Neural-network predictions for real and hypothetical materials (not first-principles results):

- Fm-3m MgO(100) on R-3m Ba3V2O8(0001): ML-r2SCAN+rVV10 with HSE06 band edges valence offset (film less substrate) 1.1 eV
- R-3c Al2O3(11-23) on Fd-3m Si(110), fit 2: ML-r2SCAN+rVV10 with HSE06 band edges valence offset (film less substrate) -4.2 eV